Estimates for ideal, clean interfaces

{"formula": "P63/mmc Ti2GaC(0001) on C2/m Ga4GeO8(20-1)", "xc": "estimated r²SCAN+rVV10", "remark": "this method failed a lab check: work of separation", "ideal work of separation (W_sep) [J/m²]": 3.03}
{"formula": "Ac(110) grown on tetragonal YSi₂(103)", "xc": "estimated r²SCAN+rVV10", "ideal work of separation (W_sep) [J/m²]": 1.82}
{"formula": "MnBi(101̄0) grown on Li(111)", "xc": "estimated r²SCAN+rVV10", "ideal work of separation (W_sep) [J/m²]": 1.59}
{"formula": "CuAu(101)/Ti-terminated Ti₅Si₃(0001) (Mn5Si3 structure)", "xc": "estimated r²SCAN+rVV10", "remark": "this method has passed no lab check, and failed one on pairs that react", "separation work [J/m²]": 3.41}
{"formula": "Li(110)/Ti-terminated Ti₃AlC₂(0001) (312 MAX structure)", "xc": "estimated r²SCAN+rVV10", "remark": "this method has passed no lab check, and failed one on pairs that react", "separation work [J/m²]": 1.93}
{"formula": "AlB2-type YSi₂(101̄1) grown on PtSb(101̄1)", "xc": "estimated r²SCAN+rVV10", "ideal work of separation (W_sep) [J/m²]": 2.35}
{"formula": "P63/mmc NiAs(10-10) on Fm-3m YH2(110)", "xc": "estimated r²SCAN+rVV10", "ideal work of separation (W_sep) [J/m²]": 2.56}
{"formula": "Sc₂C(0001) grown on NiAl(110)", "xc": "estimated r²SCAN+rVV10", "ideal work of separation (W_sep) [J/m²]": 3.28}
{"formula": "Fm-3m HfC(100) on P212121 Ag2GeO3(001)", "xc": "estimated r²SCAN+rVV10", "remark": "this method failed a lab check: work of separation", "ideal work of separation (W_sep) [J/m²]": 2.06}
{"formula": "FeRh(110) grown on VFeSb(100)", "xc": "estimated r²SCAN+rVV10", "remark": "this method failed a lab check: work of separation", "ideal work of separation (W_sep) [J/m²]": 3.08}
{"formula": "P21/c MoO2(010) on R-3 MgPdF6(0001)", "xc": "estimated r²SCAN+rVV10", "remark": "this method failed a lab check: work of separation", "ideal work of separation (W_sep) [J/m²]": 0.68}
{"formula": "Sn(100)/Mg-terminated MgB₂(0001) (aluminium diboride structure)", "xc": "estimated r²SCAN+rVV10", "remark": "this method has passed no lab check, and failed one on pairs that react", "separation work [J/m²]": 1.61}
{"formula": "P-31m Ta2N(10-10) on Cmcm ScGe2(010)", "xc": "estimated r²SCAN+rVV10", "ideal work of separation (W_sep) [J/m²]": 3.23}
{"formula": "Re(101̄1) grown on ScVO₄(110)", "xc": "estimated r²SCAN+rVV10", "remark": "this method failed a lab check: work of separation", "ideal work of separation (W_sep) [J/m²]": 2.14}
{"formula": "KHoS₂(101̄4) grown on Bi₂GeO₅(110)", "xc": "estimated r²SCAN+rVV10", "ideal work of separation (W_sep) [J/m²]": 0.75}
{"formula": "MnAl(001) grown on YGe(111)", "xc": "estimated r²SCAN+rVV10", "ideal work of separation (W_sep) [J/m²]": 2.52}
{"formula": "F-43m ZnSe(100) on F-43m InP(110)", "xc": "estimated r²SCAN+rVV10", "ideal work of separation (W_sep) [J/m²]": 0.61}
{"formula": "Mo₃Si(110) grown on Rb₂O(110)", "xc": "estimated r²SCAN+rVV10", "remark": "this method failed a lab check: work of separation", "ideal work of separation (W_sep) [J/m²]": 2.02}
{"formula": "YbSi₂(112̄0) grown on Hf₅Al₃N(0001)", "xc": "estimated r²SCAN+rVV10", "ideal work of separation (W_sep) [J/m²]": 3.04}
{"formula": "Cu₃Sn(100) grown on PtTe₂(0001)", "xc": "estimated r²SCAN+rVV10", "ideal work of separation (W_sep) [J/m²]": 0.79}
{"formula": "PaIr₃(111) grown on V₃Ge(100)", "xc": "estimated r²SCAN+rVV10", "ideal work of separation (W_sep) [J/m²]": 4.33}
{"formula": "I41md NbAs(101) on P63mc InN(0001)B", "xc": "estimated r²SCAN+rVV10", "remark": "this method failed a lab check: work of separation", "ideal work of separation (W_sep) [J/m²]": 2.62}
{"formula": "Pm-3m HfIr3(110) on Fm-3m Pd(110)", "xc": "estimated r²SCAN+rVV10", "ideal work of separation (W_sep) [J/m²]": 5.77}
{"formula": "Pmmn RuB2(100) on F-43m ZnSe(111)B", "xc": "estimated r²SCAN+rVV10", "remark": "this method failed a lab check: work of separation", "ideal work of separation (W_sep) [J/m²]": 1.33}